Q: What does ML-r2SCAN give for SrInGaS₄ (space group Cmcm) (at 300 K)?
A: The C_V per unit volume is 1.5 MJ/(m³ K).

Task: estimate the ML-r²SCAN+rVV10 result for BiThSe₃ (space group R3̄) (at 300 K).
Answer: C_V per unit volume 1.3 MJ/(m³ K)

Q: What does ML-r2SCAN give for Ag₂CuF₆ (space group P2₁/c) (at 300 K)?
A: The C_V per unit volume is 2.7 MJ/(m³ K).

Q: What does ML-r2SCAN give for LiHoTe2O8 (space group P2/c) (at 300 K)?
A: The C_V per unit volume is 2.6 MJ/(m³ K).

Q: What does ML-r2SCAN give for SmBr₂F (space group R3m) (at 300 K)?
A: The C_V per unit volume is 1.5 MJ/(m³ K).

Q: What does ML-r2SCAN give for Ni₂SnO₄ (space group Fd3̄m) (at 300 K)?
A: The C_V per unit volume is 2.9 MJ/(m³ K).

Task: estimate the ML-r2SCAN result for Sc₂InRuO₈ (space group Cmmm) (at 300 K).
Answer: C_V per unit volume 2.7 MJ/(m³ K)

Q: What does ML-r2SCAN give for NiCd₂F₆ (space group R3m) (at 300 K)?
A: The C_V per unit volume is 2.9 MJ/(m³ K).

Task: estimate the ML-r2SCAN result for La₄Er₃NbO₁₃ (space group P1̄) (at 300 K).
Answer: C_V per unit volume 2.4 MJ/(m³ K)

Q: What does ML-r2SCAN give for Ta2Zn4Bi2TeO15 (space group R3) (at 300 K)?
A: The C_V per unit volume is 2.7 MJ/(m³ K).

Task: estimate the ML-r2SCAN result for Bi₂BaO₄ (space group P4/ncc) (at 300 K).
Answer: C_V per unit volume 1.8 MJ/(m³ K)

Task: estimate the ML-r2SCAN result for ZnVO₃Cl (space group Pnma) (at 300 K).
Answer: C_V per unit volume 2.2 MJ/(m³ K)

Task: estimate the ML-r2SCAN result for Al₇Zn₄GaGe₄As₁₆ (space group P4̄2m) (at 300 K).
Answer: C_V per unit volume 1.7 MJ/(m³ K)

Task: estimate the ML-r²SCAN+rVV10 result for Sr₈Te₄Se₃S (space group P2₁/c) (at 300 K).
Answer: C_V per unit volume 1.2 MJ/(m³ K)

Task: estimate the ML-r²SCAN+rVV10 result for Sr₃Ca₂SnB₂S₉ (space group Cc) (at 300 K).
Answer: C_V per unit volume 1.6 MJ/(m³ K)

Task: estimate the ML-r2SCAN result for AgVSO6 (space group C2/c) (at 300 K).
Answer: C_V per unit volume 2.5 MJ/(m³ K)